According to ML-r²SCAN, a neutral Pd vacancy in LaPd2Ge2 (space group I4/mmm) (Pd-rich) has an E_form of 1.4 eV. According to ML-r²SCAN, the V(Se)^× defect in Ag2MgSnSe4 (space group Pc) (Se-rich regime) has an E_form of 1.8 eV. According to ML-r²SCAN, the V(Cu)^× defect in Mn3Cr4Cu3Se9S3 (space group P3m1) (Cu-rich regime) has an E_form of 0.5 eV. At the ML-r2SCAN+rVV10 level, the V(In)^× defect in BeInAsTe (space group P3m1) (In-rich regime) shows an E_form of 3.0 eV. According to ML-r²SCAN, the V(Pd)^× defect in Zr2CuPd4 (space group Cmcm) (Pd-rich regime) has an E_form of 2.0 eV. At the ML-r²SCAN level, the Vac(Al)^× defect in VRuIrAl (space group F-43m) (Al-rich regime) shows an E_form of 3.1 eV. According to ML-r²SCAN, the V(O)^× defect in Ba16Zr9Sn6RuO48 (space group R3) (O-rich regime) has an E_form of 4.4 eV. According to ML-r²SCAN, a neutral Si vacancy in W2Nb2SiN3 (space group P63/mmc) (Si-rich) has an E_form of -0.3 eV. According to ML-HSE06, a neutral S vacancy in Mg2CdZnS4 (space group I-42m) (S-rich) has an E_form of 3.7 eV. At the ML-r²SCAN level, the V(Al)^× defect in CsZn2(AlO3)F2 (space group R-3c) (Al-rich regime) shows an E_form of 13.1 eV. At the ML-r²SCAN level, the V(In)^× defect in MgRhIn (space group Pmmm) (In-rich regime) shows an E_form of 2.1 eV. According to ML-r²SCAN, the V(N)^× defect in NaB4CN3 (space group P63/mmc) (N-rich regime) has an E_form of 7.3 eV.